# Values estimated by a neural network for known or invented materials

[ML-r²SCAN] Mo2B contact to AlAs (001): areal energy density of the interface = 1.78 J/m2
[ML-r²SCAN] ZrGa2 contact to Si (111), with interfacial Bi: areal energy density of the interface = 1.09 J/m2
[ML-r²SCAN] EuSi2 contact to Ge (100): areal energy density of the interface = 0.10 J/m2
[ML-r²SCAN] ZrSi contact to GaN (000-1): areal energy density of the interface = 0.62 J/m2
[ML-r²SCAN] CaGe contact to SiGe (110): areal energy density of the interface = 0.63 J/m2
[ML-r²SCAN] ScZn contact to GaP (100): areal energy density of the interface = -0.82 J/m2
[ML-r²SCAN] Lu5Si3 contact to Si (110): areal energy density of the interface = 0.83 J/m2
[ML-r²SCAN] WC contact to SiGe (110): areal energy density of the interface = 2.44 J/m2
[ML-r²SCAN] LaRu2 contact to In2AsP (001): areal energy density of the interface = -1.63 J/m2
[ML-r²SCAN] HfGa3 on β-Ga2O3(-201): areal energy density of the interface = -0.38 J/m2
[ML-r²SCAN] ZrIr3 on CdZnTe2(110): areal energy density of the interface = 0.94 J/m2
[ML-r²SCAN] PdAs2 contact to Cd2SeTe (001): areal energy density of the interface = 0.89 J/m2
[ML-r²SCAN] Cd contact to GaN (0001): areal energy density of the interface = 1.23 J/m2
[ML-r²SCAN] VN contact to CdS (000-1): areal energy density of the interface = 0.32 J/m2
[ML-r²SCAN] RhGa on AlN(0001): areal energy density of the interface = 2.21 J/m2
[ML-r²SCAN] TaPt2 contact to GaSb (100): areal energy density of the interface = 0.76 J/m2